Estimated by a model fitted to DFT

formula & space group & system & method & result \\
\hline
β-Ga2O3 & C2/m & Ca_Ga substitutional defect as a nearest neighbour of the Mo_Ga substitutional defect & ML-predicted HSE06 & binding energy for Ca_Ga(-1) + Mo_Ga(+2) → Ca_Ga–Mo_Ga(+1) 0.91 eV \\
Hf0.5Zr0.5O2 in hafnia's polar orthorhombic form, with Hf and Zr in alternate (001) planes & - & Si_Zr-H_i complex & estimated HSE06 & E_B (neutral) 1.08 eV \\
monoclinic HfO2 & P21/c & single N interstitial paired with In substituting for Hf at nearest-neighbour distance & surrogate HSE06 & binding energy evaluated at the conduction band's bottom -0.42 eV \\
diamond cubic elemental silicon & Fd$\bar{3}$m, No. 227 & pair made of a substitutional aluminum atom and interstitial vanadium & ML-estimated hybrid DFT (HSE06) & association energy (neutral pair from neutral constituents, positive if bound) 1.69 eV \\
4H-SiC & P63mc & extra, interstitial fluorine atom paired with interstitial nitrogen & ML-estimated HSE06 & binding energy with the Fermi level at the valence band's top 1.58 eV \\
alpha-quartz SiO2 & - & interstitial C next to interstitial O & ML-predicted HSE06 & energy gain upon C_i(0) + O_i(-2) → C_i–O_i(-2) 1.21 eV \\
theta-Al2O3 & - & substitutional Fe on the Al sublattice paired with Sb on the Al site & ML-HSE06 & binding energy (positive if they attract) (between neutral defects) 0.54 eV \\
InGaZnO4 & P2/m & Cd substituting for Ga with the Hf-on-In substitution as its nearest neighbour, an ordered alloy & ML-HSE06 & binding energy at E_F = the valence band's top 0.06 eV \\